{"compound": "SrCu(AsO4)F", "space_group": "#19", "system": "calculated at 300 K", "method": "ML-r2SCAN+U", "lattice thermal conductivity without isotope scattering [W m-1 K-1]": 1.50}
{"compound": "CsRbSb2Se4", "space_group": "#6", "system": "calculated at 300 K", "method": "ML-r2SCAN+rVV10", "lattice thermal conductivity without isotope scattering [W m-1 K-1]": 0.43}
{"compound": "ScPSe4", "space_group": "I41/acd", "system": "at 300 K", "method": "ML-r2SCAN+rVV10", "lattice thermal conductivity without isotope scattering [W m-1 K-1]": 1.10}
{"compound": "Rh2ZrS5", "space_group": "#167", "method": "ML-DFT (r2SCAN)", "κL (avg., isotopically pure, 300 K, r2SCAN-BTE) [W m-1 K-1]": 10.1}
{"compound": "KSr3Zn3As3H3F", "space_group": "P-1", "system": "at 300 K", "method": "ML-DFT (r2SCAN)", "lattice thermal conductivity without isotope scattering [W m-1 K-1]": 2.25}
{"compound": "Ra2Pa2O7", "space_group": "Cmcm", "method": "ML-r2SCAN+rVV10", "κL (avg., isotopically pure, 300 K, r2SCAN-BTE) [W m-1 K-1]": 2.44}
{"compound": "CoGeO4", "space_group": "#12", "system": "calculated at 300 K", "method": "ML-r2SCAN+rVV10", "lattice thermal conductivity without isotope scattering [W m-1 K-1]": 68}
{"compound": "NiSO4", "space_group": "Cmcm", "system": "at 300 K", "method": "ML-r2SCAN+U", "lattice thermal conductivity without isotope scattering [W m-1 K-1]": 10.6}
{"compound": "Ga2S3", "space_group": "#141", "system": "calculated at 300 K", "method": "ML-DFT (r2SCAN)", "lattice thermal conductivity without isotope scattering [W m-1 K-1]": 2.65}
{"compound": "V5As5Br3O10F2", "space_group": "C2/m", "system": "at 300 K", "method": "ML-r2SCAN+U", "lattice thermal conductivity without isotope scattering [W m-1 K-1]": 4.2}
{"compound": "K3CeDy2Te6", "space_group": "#12", "system": "calculated at 300 K", "method": "ML-r2SCAN+rVV10", "lattice thermal conductivity without isotope scattering [W m-1 K-1]": 2.46}
{"compound": "ZnAc2SiF12", "space_group": "#5", "system": "temperature: 300", "method": "ML-DFT (r2SCAN)", "κL (avg., isotopically pure, 300 K, r2SCAN-BTE) [W m-1 K-1]": 1.20}